Estimates, from a fitted model

Each compound, then its ML-estimated static dielectric constant
Sr4ErBi3O10: 21.0
MnIn(AsO4)2: 8.8
CaTi4Ni3O12: 56
NaTa0.5Nb0.5O3: 80
Ba6Be2Cu3Te3O20: 13.0
Fe12Mo2O26Te: 23.3
Ho2CaTe2Se2O14: 11.2
Mn2Mo3Se8: 14.1